Output of a DFT surrogate for known or invented materials (not calculations):

We ran ML-r2SCAN+rVV10 with HSE06 band edges on ML HfSe2 contacted by Al (100) (remark: this method failed a lab check) and found that its electron barrier is 0.26 eV. We ran ML-r2SCAN+rVV10 with HSE06 band edges on monolayer HfS2 on VN(100) (remark: this method failed a lab check) and found that its electron barrier is 0.26 eV. When ML SnSe2 contacted by IrO2 (110) is calculated with ML-r2SCAN+rVV10 with HSE06 band edges (remark: this method failed a lab check), the electron barrier is 0.49 eV. When ML HfS2 contacted by Ru (11-20) is calculated with ML-r2SCAN+rVV10 with HSE06 band edges (remark: this method failed a lab check), the electron barrier is 0.63 eV. When ML SnO contacted by TiTe2 is calculated with ML-r2SCAN+rVV10 with HSE06 band edges (remark: this method failed a lab check), the electron barrier is 2.67 eV. We ran ML-r2SCAN+rVV10 with HSE06 band edges on monolayer Bi2Se3 on V(110) (remark: this method failed a lab check) and found that its electron barrier is -0.40 eV. We ran ML-r2SCAN+rVV10 with HSE06 band edges on ML MoSe2 contacted by Cu (100) (remark: this method failed a lab check) and found that its electron barrier is 0.67 eV. When ML PdSe2 contacted by Sb (0001) is calculated with ML-r2SCAN+rVV10 with HSE06 band edges (remark: this method failed a lab check), the electron barrier is 0.77 eV.